Machine-learning estimates, not calculations

With ML-estimated r2SCAN+rVV10, we obtain for Al(110) covered by PrPt2(100) a separation work of 3.4 J m-2.